Approximate values from a learned model for real and hypothetical materials

Crystal, Symmetry, Method, Hole mass [m_e]
FrLiTe2, C2/c, ML-r2SCAN+rVV10, 1.1
C9H7CrNO3, P-1, ML-r2SCAN+rVV10, 27
Cs4SrMn3Br12, No. 229, ML-r2SCAN+rVV10, 1.8
K3NaMg6Sn2O12, No. 12, ML-r2SCAN+rVV10, 4
Ca9H11MnN9O2, No. 15, ML-r2SCAN+rVV10, 12
SrCu4TiO(AsO4)4, No. 90, ML-r2SCAN, 18
LuOsH5, No. 63, ML-r2SCAN, 1.2
GaAsSe4, No. 14, ML-r2SCAN+rVV10, 1.4
C13H17N3O, P-3, ML-r2SCAN+rVV10, 10
InTlF6, No. 148, ML-r2SCAN, 4
SrAl2Sb2O7, R32, ML-r2SCAN, 2.6
Sm3O3(PO4), No. 12, ML-r2SCAN, 4
MgBi6TeSe9, No. 186, ML-r2SCAN+rVV10, 0.9
PbTeSe3, No. 161, ML-r2SCAN+rVV10, 0.6
GaAlF6, R-3, ML-r2SCAN, 8
RbLiMgF4, No. 4, ML-r2SCAN, 10